# Approximate values from a learned model (not first-principles results)

Calculations on melt-quenched amorphous aluminum silicon oxynitride (Al₀.₆Si₀.₄O₀.₃₀₉N₀.₉₂₇) with ML-r2SCAN+rVV10 (remark: a learned potential made the glass) yield a ΔE_f of -1.7 eV atom⁻¹.
With ML-HSE06, we obtain for CsMnTiBr₆ (space group C2) a predicted bandgap of 2.5 eV.
Calculations on the (100) surface of YCu4Al8 (space group I4/mmm) with ML-r2SCAN yield a surface energy per unit area of 1.1 J/m2.
With ML-r2SCAN+U+rVV10, we obtain for NiH₂C₈O₈F₁₂ (space group C2/m) an average electron effective mass of 12 m_0.
Calculations on WRh₃/ZnS (001) with ML-r2SCAN with HSE06 band edges (remark: this method failed a lab check) yield an n-type Schottky barrier of 1.3 eV.
With ML-r2SCAN+rVV10, we obtain for Mo₆SnSb (space group Fm-3m) a shear modulus of 116 GPa.
Calculations on the junction between AlP₀.₀₆₂₅As₀.₉₃₇₅ and AlP₀.₁₂₅As₀.₈₇₅, strained to GaAs (001) with ML-HSE06 + spin-orbit coupling (remark: this method failed a lab check) yield a CBM of the second layer relative to the first layer of 0.0 eV.
With ML-r2SCAN, we obtain for Ag₂WIn₃O₆ (space group R-3m) a bulk modulus of 131 GPa.
With ML-r2SCAN+rVV10 with HSE06 band edges, we obtain for substitutional O on the Se site in Sr₄SeTe₃ (space group P-1) (at the chemical potential limit most favorable to the defect) (remark: further charges may be stable) a formation energy ΔE_f with the Fermi level at the center of the bandgap of 1.3 eV.
Calculations on a (10-11)-oriented CuMg₆Sn₆ surface (space group P6/mmm) with ML-RPBE yield a DFT-RPBE adsorption energy E_ads of O of -0.9 eV.
Calculations on Fe₅Si₃Ge₂O₁₅ (space group P1) with ML-r2SCAN+U and HSE06 yield a static k value of 9.
Calculations on amorphous Si39Ca27B21Al13 oxynitride with 23% N with ML-r2SCAN+rVV10 (remark: a learned potential made the glass) yield an elastic modulus of 84 GPa.